{"compound": "Ga–As–Se glass (15 at.% Ga, 22 at.% As and 63 at.% Se)", "method": "ML-HSE06", "remark": "a learned potential made the glass", "estimated E_gap (excl. tail states) [eV]": 2.07}
{"compound": "Si0.52Al0.41Ti0.07Ox glass", "method": "ML-HSE06", "remark": "a learned potential made the glass", "estimated Eg including tail states [eV]": 4.59}
{"compound": "La0.61Si0.33Y0.06Ox glass", "method": "ML-r2SCAN", "remark": "a learned potential made the glass", "estimated Eg including tail states [eV]": 4.35}
{"compound": "Ge–Sb–Se glass (16 at.% Ge, 32 at.% Sb and 52 at.% Se)", "method": "ML-r2SCAN+D3", "remark": "a learned potential made the glass", "estimated E_gap (excl. tail states) [eV]": 1.35}